Machine-learning estimates, not calculations

ML-estimated HSE06 gives C substituting for N paired with an extra, interstitial Cl atom in wurtzite GaN in P63mc (remark: shallow levels aren't counted) a ε(+1/0) referenced to the valence band edge of 0.52 eV. surrogate HSE06 gives a single C vacancy with the Ba_C substitutional defect as its nearest neighbour in diamond (C) an energy gain upon Ba_C(0) + v_C(-1) → Ba_C–v_C(-1) of 10.47 eV. surrogate HSE06 gives a nearest-neighbor pair of an O interstitial and an extra, interstitial C atom in α-Al2O3 (remark: shallow levels aren't counted) a depth of the +4/+2 level below the CBM of 6.54 eV. surrogate HSE06 gives Si on Hf's site next to interstitial Mn in o-HfO2 in Pca21 a pair binding energy for a Fermi level at mid-gap of 1.4 eV. estimated r2SCAN gives N migration by the vacancy mechanism in SiC in F-43m (3C, on C's site, paired with a vacancy of C, charge -2) a long-range migration barrier of 3.84 eV. ML-estimated HSE06 predicts that the Al_Cu substitutional defect directly beside the F_O substitutional defect in cuprite Cu2O has a pair binding energy at total charge +1 of 1.31 eV. surrogate HSE06 gives the +2 state of Ge_int in ZrO2 (monoclinic) a migration energy of 2.82 eV. ML-predicted HSE06 predicts that a nearest-neighbor pair of a Cu interstitial and La substituting for Si in hafnon, HfSiO4 (remark: shallow levels aren't counted) has a position of the +3/+2 level above the VBM of 0.11 eV. ML-HSE06 gives the V_Y-C_i complex in bixbyite Y2O3 a pair binding energy for a Fermi level at the conduction band's bottom of -1.99 eV. estimated r2SCAN predicts that P interstitial in charge state +3 in La2O3 (hexagonal) has an activation energy for migration of 1.88 eV. estimated HSE06 gives Te_As–V_As pair with charge 0 in GaAs in F-43m (zinc-blende) a migration barrier of 2.98 eV. ML-r2SCAN gives diffusing Pd interstitials, q = 0 in SnO2 (rutile) a migration barrier of 0.39 eV. ML-estimated HSE06 gives C on O's site next to Mg on Be's site in wurtzite BeO a complex binding energy for total charge -1 of 0.51 eV. ML-predicted HSE06 predicts that C occupying one Si site paired with the C interstitial at nearest-neighbour distance in α-quartz SiO2 has a charge-conserving binding energy for C_Si(0) + C_i(+1) → C_Si–C_i(+1) of 2.42 eV. estimated HSE06 predicts that the F_i-Mn_i pair in crystalline InGaZnO4, with Ga and Zn ordered in rows has a binding energy (positive if they attract) (Fermi level at the conduction band's bottom) of 0.56 eV. estimated HSE06 gives the first-neighbour pair formed by As on the N sublattice and Y on the Al sublattice in wurtzite AlN a binding energy of the neutral pair of -0.19 eV. estimated HSE06 predicts that the Hf_In-P_O complex in bixbyite In2O3 has a complex binding energy for total charge +4 of -1.17 eV. surrogate HSE06 predicts that a complex of Ca on the In site and an extra, interstitial Cr atom in zinc-blende InP has a binding energy of the pair in charge state 0 of 0.57 eV. estimated HSE06 gives the Sb_Si-Na_i complex in diamond cubic Si a binding energy for Sb_Si(+1) + Na_i(+1) → Sb_Si–Na_i(+2) of -0.39 eV. ML-estimated HSE06 predicts that the Re_Si substitutional defect paired with P substituting for Zr at nearest-neighbour distance in zircon, ZrSiO4 has a binding energy (positive if they attract) (between neutral defects) of 1.77 eV. surrogate HSE06 gives a single Al atom replacing W with the Nb_W substitutional defect as its nearest neighbour in tungstenite (WS2) in P63/mmc (remark: shallow levels aren't counted) a transition level above valence band (-1/-2) of 0.33 eV. ML-predicted HSE06 gives a nearest-neighbor pair of an extra, interstitial Na atom and a Fe interstitial in alpha-SnO in P4/nmm a Fermi-level-dependent binding energy at the valence band's top of -0.25 eV. ML-HSE06 gives a nearest-neighbor pair of a Mg_i interstitial and an extra, interstitial Fe atom in MgO in Fm-3m (remark: shallow levels aren't counted) a +1/0 thermodynamic level (from VBM) of 5.81 eV. surrogate HSE06 gives C at an O site paired with Nb in place of one Zn atom in wurtzite ZnO a pair binding energy (C_O(0) + Nb_Zn(+2) → C_O–Nb_Zn(+2)) of 1.73 eV. surrogate HSE06 predicts that interstitial Mo atoms, q = +6 in TiO2 (rutile) has a migration enthalpy of 1.3 eV. surrogate HSE06 gives a nearest-neighbor pair of Si at a Ge site and substitutional Mn on the Ge sublattice in hexagonal GeO2 a binding energy of the pair in charge state -1 of 0.15 eV. estimated r2SCAN gives Ge migration by the vacancy mechanism in CdTe in F-43m (zinc-blende, on Cd's site, paired with a vacancy of Cd, charge -2) a migration energy of 1.58 eV. ML-estimated HSE06 gives the nearest-neighbour configuration of B on the Si sublattice and Li at an interstitial site in β-Si3N4 (remark: shallow levels aren't counted) a 0/-2 level relative to the VBM of 5.36 eV. estimated HSE06 gives a Cu atom occupying a Zr site paired with N in place of one O atom in Hf0.5Zr0.5O2 in hafnia's polar orthorhombic form, with Hf and Zr in alternate (001) planes a binding energy evaluated at the conduction band's bottom of -0.45 eV. ML-HSE06 gives a nearest-neighbor pair of a lithium interstitial and interstitial hydrogen in Si2N2O in Cmc21 (remark: shallow levels aren't counted) a (+2/0) level measured from the valence band maximum of 2.65 eV. ML-predicted HSE06 gives one Te atom in place of a host O atom as a nearest neighbour of Zr substituting for Ga in β-Ga2O3 a neutral binding energy of -0.23 eV. ML-HSE06 gives one As atom in place of a host Se atom and the H interstitial on neighbouring sites in 2H-WSe2 in P63/mmc a binding energy of the neutral pair of 2.13 eV.